Calculated results with some random noise added

* HfZrO4, Br atom at an interstitial site carrying total charge +1, ordered ferroelectric: approximate HSE06 migration barrier (along [0 0 1]) 1.67 eV
* SiC, 0 state of Ge_i, 3C: approximate r2SCAN hopping barrier for long-range diffusion (in all three dimensions) 1.99 eV
* AlN [P63mc], Si_i^0, wurtzite: approximate r2SCAN kinetic barrier to long-range diffusion (within the (0 0 1) plane) 0.6 eV
* hexagonal La2O3, Ar_i carrying total charge 0: approximate HSE06 hopping barrier for long-range diffusion (within the (0 0 1) plane) 0.05 eV
* In2O3, vacancy-mediated Hf_In (V_In partner), q = -2, bixbyite: approximate HSE06 kinetic barrier to long-range diffusion (in all three dimensions) 3.59 eV
* TiO2 [I41/amd], interstitial K atom with charge +1, anatase: approximate r2SCAN rate-limiting migration barrier (in all three dimensions) 0.63 eV
* Ta, Al_Ta bound to a nearest-neighbour Ta vacancy, bcc: approximate r2SCAN migration barrier (in all three dimensions) 0.97 eV
* GeO2 [P3121], P migration by the interstitial mechanism, α-quartz, charge +5: approximate r2SCAN energy barrier for diffusion (excluding formation) (along [0 0 1]) 2.39 eV
* CaF2, Ti_Ca–V_Ca pair with charge 0, fluorite-type: approximate r2SCAN long-range migration barrier (in all three dimensions) 1.77 eV
* polar orthorhombic HfO2, +1 state of interstitial K: approximate r2SCAN migration barrier (along [1 0 0]) 1.39 eV
* AlAs [F-43m], Si_int in charge state +2, zinc-blende: approximate HSE06 (remark: At the highest saddle the closed shell isn't the lowest electronic state) energy barrier for diffusion (excluding formation) (in all three dimensions) 2.02 eV